Machine-learning estimates, not calculations

We ran ML-estimated HSE06 on an empty As lattice site directly beside Re at a site normally held by Ga in CuAu-I ordered InGaAs2 (an ordered alloy) (remark: shallow levels aren't counted) and found that its E_C − ε(+1/0) is 0.03 eV.